Machine-learning estimates, not calculations

Task: estimate the estimated hybrid DFT (HSE06) result for the Be–Li complex (Be_i–Li_i) in silicon-I.
Answer: complex binding energy for Be_i^0 + Li_i^1+ → (Be_i–Li_i)^1+ (positive if bound) 0.45 eV

Task: estimate the ML-estimated hybrid DFT (HSE06) result for the C–Ca complex (C_N–Ca_Ga) in wurtzite gallium nitride in #186.
Answer: complex binding energy for C_N^1+ + Ca_Ga^1+ → (C_N–Ca_Ga)^2+ (positive if bound) 2.18 eV

Q: What does estimated hybrid DFT (HSE06) give for the Sb–Sc complex (Sb_Al–Sc_Al) in wurtzite aluminum nitride in #186 (remark: shallow levels aren't counted)?
A: The (1+/0) CTL above the VBM is 3.52 eV.

Task: estimate the ML-predicted DFT (r2SCAN) result for interstitial vanadium diffusion in monoclinic hafnium oxide (net charge +5).
Answer: migration barrier 2.22 eV

Task: estimate the ML-estimated hybrid DFT (HSE06) result for Pt on C's site next to Re on C's site in 4H-SiC in P63mc.
Answer: complex binding energy for Fermi energy at the conduction band edge (positive if bound) 0.97 eV

Q: What does ML-estimated hybrid DFT (HSE06) give for the Cu–N complex (Cu_Al–N_O) in α-alumina?
A: The complex binding energy for Fermi energy at the conduction band edge (positive if bound) is -0.93 eV.

Task: estimate the ML-hybrid DFT (HSE06) result for Fe on Hf's site next to Si on O's site in HfSiO4 in I41/amd.
Answer: complex binding energy for Fe_Hf^1- + Si_O^1- → (Fe_Hf–Si_O)^2- (positive if bound) 1.72 eV

Q: What does ML-predicted hybrid DFT (HSE06) give for a Mg-for-Si substitution next to a vanadium interstitial defect in alpha-quartz silica?
A: The complex binding energy for neutral pair from neutral constituents (positive if bound) is 7.41 eV.

Task: estimate the ML-predicted hybrid DFT (HSE06) result for the Zn–O complex (Zn_Zr–O_i) in monoclinic zirconia in #14.
Answer: complex binding energy for Zn_Zr^2- + O_i^2- → (Zn_Zr–O_i)^4- (positive if bound) -0.4 eV

Q: What does ML-predicted hybrid DFT (HSE06) give for the N–vacancy complex (N_S–V_S) in 2H-molybdenum disulfide?
A: The complex binding energy for N_S^1- + V_S^0 → (N_S–V_S)^1- (positive if bound) is 0.17 eV.

Task: estimate the estimated DFT (r2SCAN) result for vacancy-mediated Nb diffusion on the B sublattice in zinc-blende boron nitride (singly negative).
Answer: migration barrier 3.86 eV

Q: What does surrogate hybrid DFT (HSE06) give for the B–W complex (B_W–W_i) in 2H-tungsten disulfide in #194?
A: The complex binding energy for Fermi energy at the valence band edge (positive if bound) is 2.37 eV.

Task: estimate the surrogate hybrid DFT (HSE06) result for the Mo–Si complex (Mo_La–Si_La) in A-type lanthanum oxide (remark: shallow levels aren't counted).
Answer: (3-/4-) CTL above the VBM 5.02 eV

Task: estimate the surrogate hybrid DFT (HSE06) result for the As–Nb complex (As_In–Nb_Zn) in IGZO in #10 (an ordered alloy).
Answer: complex binding energy for As_In^2+ + Nb_Zn^3+ → (As_In–Nb_Zn)^5+ (positive if bound) -1.29 eV

Task: estimate the estimated DFT (r2SCAN) result for F migration by the vacancy mechanism in GaAs in F-43m (zinc-blende, on As's site, paired with a vacancy of As, charge -1).
Answer: migration barrier 2.48 eV

Q: What does ML-predicted hybrid DFT (HSE06) give for the In–Mg complex (In_Ge–Mg_Ge) in germanium-I (remark: shallow levels aren't counted)?
A: The (1-/2-) CTL above the VBM is 0.34 eV.

Task: estimate the ML-predicted hybrid DFT (HSE06) result for N on O's site next to Ti on Si's site in Si2N2O in Cmc21 (remark: shallow levels aren't counted).
Answer: (1+/0) CTL above the VBM 0.49 eV

Q: What does estimated hybrid DFT (HSE06) give for the Se–Na complex (Se_Te–Na_i) in zinc-blende cadmium telluride in #216?
A: The complex binding energy for Se_Te^0 + Na_i^1+ → (Se_Te–Na_i)^1+ (positive if bound) is 0.04 eV.

Task: estimate the ML-predicted DFT (r2SCAN) result for Sn_i migration in fluorite-type calcium fluoride (doubly positive).
Answer: migration barrier 1.66 eV

Task: estimate the estimated hybrid DFT (HSE06) result for Ge on Si's site next to interstitial N in β-Si3N4 in P63/m (remark: shallow levels aren't counted).
Answer: (1+/0) CTL below the CBM 4.12 eV

Q: What does ML-estimated hybrid DFT (HSE06) give for the Nb–P complex (Nb_Ga–P_Ga) in beta-gallium oxide in #12?
A: The complex binding energy for Nb_Ga^2+ + P_Ga^2+ → (Nb_Ga–P_Ga)^4+ (positive if bound) is -0.99 eV.

Q: What does estimated hybrid DFT (HSE06) give for the Fe–Re complex (Fe_Al–Re_Al) in rhombohedral lanthanum aluminate?
A: The complex binding energy for Fe_Al^1- + Re_Al^1+ → (Fe_Al–Re_Al)^0 (positive if bound) is 0.41 eV.

Q: What does ML-predicted hybrid DFT (HSE06) give for the C–Co complex (C_i–Co_i) in ordered Hf0.5Zr0.5O2 in #7 (an ordered alloy)?
A: The complex binding energy for Fermi level at the host's own trapped hole's level (positive if bound) is -1.71 eV.

Task: estimate the ML-predicted hybrid DFT (HSE06) result for the F–Si complex (F_Se–Si_W) in 2H-tungsten diselenide.
Answer: complex binding energy for F_Se^1+ + Si_W^1- → (F_Se–Si_W)^0 (positive if bound) 1.1 eV

Q: What does ML-predicted DFT (r2SCAN) give for Zr_i migration in zinc-blende ZnS (net charge +4)?
A: The migration barrier is 1.75 eV.

Q: What does ML-hybrid DFT (HSE06) give for As on Ti's site next to Zn on Sr's site in tetragonal SrTiO3 in I4/mcm (remark: shallow levels aren't counted)?
A: The (1-/3-) CTL above the VBM is 3.36 eV.